At the ML-r2SCAN+rVV10 and r2SCAN level, IrSeF [P212121] shows an absolute value of the hydrostatic piezoelectric charge coefficient of 0.18 pC/N.